Calculated results with some random noise added

{"compound": "hexagonal La2O3", "space_group": "P-3m1, no. 164", "system": "strontium-vacancy pair (Sr_La–V_La)", "method": "approximate HSE06", "remark": "the host may rearrange around Sr_La–v_La(-2)", "transition level below conduction band (-2/-4) [eV]": 3.56}
{"compound": "zinc-blende GaSb", "system": "antisite gallium on the antimony sublattice (Ga_Sb)", "method": "approximate HSE06", "remark": "Ga_Sb(-1) may not be converged", "transition level below conduction band (-1/-2) [eV]": 0.79}
{"compound": "wurtzite GaN", "system": "arsenic-carbon pair (As_N–C_N)", "method": "approximate HSE06", "transition level below conduction band (+3/+2) [eV]": 2.48}
{"compound": "m-HfO2", "system": "fluorine-vacancy pair (F_O–V_O)", "method": "approximate HSE06", "transition level below conduction band (+2/+1) [eV]": 2.09}